At the ML-r²SCAN+rVV10 level, lithium tin vanadium oxide (LiSnVO4) [#74] shows a band gap pressure coefficient of -7 meV/GPa.